Approximate values from a learned model for real and hypothetical materials (not calculations).

Task: estimate the ML-DFT-r2SCAN result for Y2InTaO7 [Imma].
Answer: vibrational free energy at 600 K -63 meV/atom

Task: estimate the ML-DFT-r2SCAN result for AuAsAt [P-1].
Answer: vibrational free energy at 600 K -254 meV/atom

Task: estimate the ML-DFT-r2SCAN result for Gd9Ta3Sn4C3O33 [P-1].
Answer: vibrational free energy at 600 K -53 meV/atom

Q: What does ML-DFT-r2SCAN give for MnC4N6 [P42/mnm]?
A: The vibrational free energy at 600 K is 2 meV/atom.

Q: What does ML-DFT-r2SCAN give for Sr8BPb2N9 [P2_1/c]?
A: The vibrational free energy at 600 K is -103 meV/atom.

Task: estimate the ML-DFT-r2SCAN result for YAg3TeSe2 [P2_1].
Answer: vibrational free energy at 600 K -243 meV/atom

Task: estimate the ML-r²SCAN+rVV10 result for FeIrS2 [P-4m2].
Answer: vibrational free energy at 600 K -111 meV/atom

Q: What does ML-DFT-r2SCAN give for ordered Hf0.5Zr0.5SnO3 [P4mm]?
A: The vibrational free energy at 600 K is -89 meV/atom.

Q: What does ML-r²SCAN+rVV10 give for C8H20Br2CuO6 [P-1]?
A: The vibrational free energy at 600 K is 141 meV/atom.

Task: estimate the ML-DFT-r2SCAN result for MgCl2 [I4_1/amd].
Answer: vibrational free energy at 600 K -133 meV/atom

Q: What does ML-r²SCAN+rVV10 give for (C8H14N2)I2 [P-1]?
A: The vibrational free energy at 600 K is 140 meV/atom.

Q: What does ML-DFT-r2SCAN give for NbSi6Sn2Rh3O21 [P2_1/m]?
A: The vibrational free energy at 600 K is -9 meV/atom.

Task: estimate the ML-r²SCAN+rVV10 result for Cu3TaSe2Te2 [Cmm2].
Answer: vibrational free energy at 600 K -186 meV/atom

Task: estimate the ML-DFT-r2SCAN result for Ca3ScAlSiS8 [P21/m].
Answer: vibrational free energy at 600 K -111 meV/atom

Task: estimate the ML-DFT-r2SCAN result for HfMnFeSiN4 [P1].
Answer: vibrational free energy at 600 K -33 meV/atom

Q: What does ML-r²SCAN+rVV10 give for MnCu2Te4 [I-4]?
A: The vibrational free energy at 600 K is -219 meV/atom.

Task: estimate the ML-r²SCAN+U result for CoGeF6 [R-3].
Answer: vibrational free energy at 600 K -64 meV/atom

Q: What does ML-DFT-r2SCAN give for Ba3O2F2 [P2_1/c]?
A: The vibrational free energy at 600 K is -163 meV/atom.

Q: What does ML-DFT-r2SCAN give for KYbW2O8 [C2/c]?
A: The vibrational free energy at 600 K is -56 meV/atom.

Q: What does ML-DFT-r2SCAN give for Ba2CaSO6 [Fm-3m]?
A: The vibrational free energy at 600 K is -51 meV/atom.

Task: estimate the ML-DFT-r2SCAN result for Li2Ni(CO3)2 [P21/c].
Answer: vibrational free energy at 600 K 20 meV/atom

Q: What does ML-DFT-r2SCAN give for SrTiO3 [P2_1/m]?
A: The vibrational free energy at 600 K is -58 meV/atom.

Q: What does ML-DFT-r2SCAN give for LaMg2Zr2TaO10 [Cc]?
A: The vibrational free energy at 600 K is -47 meV/atom.

Task: estimate the ML-r²SCAN+rVV10 result for GeP2S6 [R3].
Answer: vibrational free energy at 600 K -94 meV/atom

Task: estimate the ML-r²SCAN+U result for Ti8O15 [P1].
Answer: vibrational free energy at 600 K -25 meV/atom

Q: What does ML-r²SCAN+rVV10 give for Ga4SiSb2Se [I-42m]?
A: The vibrational free energy at 600 K is -165 meV/atom.

Q: What does ML-DFT-r2SCAN give for CaNiGe3 [I4mm]?
A: The vibrational free energy at 600 K is -159 meV/atom.

Q: What does ML-DFT-r2SCAN give for Lu3Zn2MoO9 [Pnma]?
A: The vibrational free energy at 600 K is -66 meV/atom.

Q: What does ML-DFT-r2SCAN give for Au7Ge [Fm-3m]?
A: The vibrational free energy at 600 K is -274 meV/atom.

Q: What does ML-DFT-r2SCAN give for Co2SiSe [I-42d]?
A: The vibrational free energy at 600 K is -101 meV/atom.

Task: estimate the ML-DFT-r2SCAN result for TlInO2(OH)2 [Pm].
Answer: vibrational free energy at 600 K 17 meV/atom

Task: estimate the ML-r²SCAN+rVV10 result for Ba2AlAsO [P2_1/m].
Answer: vibrational free energy at 600 K -172 meV/atom